Surrogate-model predictions for possibly hypothetical materials (not simulated directly).

| Crystal | Method | Remark | Result |
|---|---|---|---|
| NaTaO3/LaxBi1−xScO3 (x = 0.5) heterostructure grown on SrZrO3(001) | an ML model of a dielectric-dependent hybrid with spin–orbit coupling | this method failed a lab check | conduction-band offset (La0.5Bi0.5ScO3 minus NaTaO3) 0.49 eV |
| SrSn0.5Ti0.5O3/Ca0.5Pb0.5SnO3 on CaTi0.75Ge0.25O3(001) | an ML model of a dielectric-dependent hybrid with spin–orbit coupling | this method failed a lab check | conduction-band offset (Ca0.5Pb0.5SnO3 minus SrSn0.5Ti0.5O3) -0.59 eV |
| β-Al0.25In0.25Ga1.5O3/β-(AlxIn1−x)2O3 (x = 0.75) heterostructure grown on β-AlIn0.25Ga0.75O3(−201) | an ML model of a dielectric-dependent hybrid with spin–orbit coupling | this method failed a lab check | conduction-band offset (β-Al1.5In0.5O3 minus β-Al0.25In0.25Ga1.5O3) 0.89 eV |
| β-Al0.5Ga1.5O3/β-Al0.25In0.25Ga1.5O3 on β-Al0.5In0.5GaO3(−201) | an ML model of a dielectric-dependent hybrid with spin–orbit coupling | this method failed a lab check | conduction-band offset (β-Al0.25In0.25Ga1.5O3 minus β-Al0.5Ga1.5O3) -0.16 eV |
| β-AlGaO3/β-Al1.5In0.25Ga0.25O3 heterostructure grown on β-Al0.5Ga1.5O3(010) | an ML model of a dielectric-dependent hybrid with spin–orbit coupling | this method failed a lab check | conduction-band offset (β-Al1.5In0.25Ga0.25O3 minus β-AlGaO3) -0.16 eV |
| β-AlxIn1−xGaO3 (x = 0.75)/β-(AlxGa1−x)2O3 (x = 0.375) heterostructure grown on β-Ga2O3(001) | an ML model of a dielectric-dependent hybrid with spin–orbit coupling | this method failed a lab check | conduction-band offset (β-Al0.75Ga1.25O3 minus β-Al0.75In0.25GaO3) 0.20 eV |
| Y0.5Bi0.5Al0.5Lu0.5O3/PbGeO3 heterostructure grown on SrTiO3(001) | an ML model of a dielectric-dependent hybrid with spin–orbit coupling | this method failed a lab check | conduction-band offset (PbGeO3 minus Y0.5Bi0.5Al0.5Lu0.5O3) -3.21 eV |
| SrSnxTi1−xO3 (x = 0.25)/PbZrO3 heterostructure grown on Ba0.5Pb0.5Zr0.5Ge0.5O3(001) | an ML model of a dielectric-dependent hybrid with spin–orbit coupling | this method failed a lab check | conduction-band offset (PbZrO3 minus SrSn0.25Ti0.75O3) 0.60 eV |